Estimated by a model fitted to DFT

| crystal | symmetry | system | theory | remark | result |
|---|---|---|---|---|---|
| silicon dioxide (SiO₂) | #154 | migration of the hafnium interstitial, α-quartz, +1 charge state | estimated r²SCAN | - | migration barrier 1.01 eV |
| hexagonal gallium(III) nitride | - | V_Ga–Cuᵢ complex | ML-predicted HSE06 | - | binding energy E_b (neutral pair from neutral constituents, positive means attraction) 5.36 eV |
| 4H-SiC | P63mc | Ti on Si's site next to interstitial K | ML-estimated HSE06 | - | binding energy E_b (Ti_Si¹⁻ + Kᵢ¹⁺ -> (Ti_Si-Kᵢ)⁰, positive means attraction) 0.96 eV |
| tetragonal strontium titanium oxide | #140 | C_O–Coᵢ complex | ML-predicted HSE06 | - | binding energy E_b (neutral pair from neutral constituents, positive means attraction) 1.25 eV |
| monoclinic zirconium oxide | - | Te_O–W_Zr complex | ML-predicted HSE06 | shallow levels aren't counted | charge-state transition level (2+/1+) referenced to the VBM 3 eV |
| diamond cubic elemental silicon | - | Ge_Si–Pt_Si complex | surrogate HSE06 | shallow levels aren't counted | charge-state transition level (0/1-) referenced to the VBM 0.93 eV |
| bixbyite In2O3 | Ia-3 | Zr on In's site next to interstitial N | estimated HSE06 | - | binding energy E_b (neutral pair from neutral constituents, positive means attraction) 1.36 eV |
| β-Ga2O3 | C2/m | In on Ga's site next to interstitial Co | surrogate HSE06 | - | binding energy E_b (In_Ga⁰ + Coᵢ²⁺ -> (In_Ga-Coᵢ)²⁺, positive means attraction) -0.07 eV |